{"compound": "Be2C6Ti6Zr", "space_group": "#166", "method": "ML-r2SCAN", "phonon-limited resistivity at 300 K [μΩ cm]": 17.2}
{"compound": "ZrAs", "space_group": "P63/mmc", "method": "ML-r2SCAN", "phonon-limited resistivity at 300 K [μΩ cm]": 37.8}
{"compound": "LiSn", "space_group": "Cmcm", "method": "ML-r2SCAN", "phonon-limited resistivity at 300 K [μΩ cm]": 20.0}
{"compound": "PdSn2Ti6", "space_group": "#79", "method": "ML-r2SCAN", "phonon-limited resistivity at 300 K [μΩ cm]": 111}
{"compound": "Ca4N8Ta3Zn", "space_group": "#166", "method": "ML-r2SCAN", "phonon-limited resistivity at 300 K [μΩ cm]": 73}
{"compound": "Bi3O7Tc", "space_group": "#4", "method": "ML-r2SCAN", "phonon-limited resistivity at 300 K [μΩ cm]": 120}
{"compound": "Ag2B3Ni2PdRu", "space_group": "#8", "method": "ML-r2SCAN", "phonon-limited resistivity at 300 K [μΩ cm]": 19.3}
{"compound": "Nb3S6Sb", "space_group": "#187", "method": "ML-PBEsol", "phonon-limited resistivity at 300 K [μΩ cm]": 71}
{"compound": "SrGaO", "space_group": "P2/m", "method": "ML-r2SCAN", "phonon-limited resistivity at 300 K [μΩ cm]": 34.8}
{"compound": "CdCu3Se4", "space_group": "#121", "method": "ML-r2SCAN", "phonon-limited resistivity at 300 K [μΩ cm]": 35.5}
{"compound": "Cd3Cu2Mg", "space_group": "#74", "method": "ML-r2SCAN", "phonon-limited resistivity at 300 K [μΩ cm]": 6.5}
{"compound": "La3Er2AlP6Ru6", "space_group": "I4/mmm", "method": "ML-r2SCAN", "phonon-limited resistivity at 300 K [μΩ cm]": 43.2}
{"compound": "La8Si3N", "space_group": "R-3m", "method": "ML-r2SCAN", "phonon-limited resistivity at 300 K [μΩ cm]": 154}
{"compound": "Bi3GeSe6", "space_group": "#146", "method": "ML-r2SCAN", "phonon-limited resistivity at 300 K [μΩ cm]": 194}
{"compound": "AgLa2Li", "space_group": "#225", "method": "ML-r2SCAN", "phonon-limited resistivity at 300 K [μΩ cm]": 77}
{"compound": "NSn3Th", "space_group": "#129", "method": "ML-r2SCAN", "phonon-limited resistivity at 300 K [μΩ cm]": 29.8}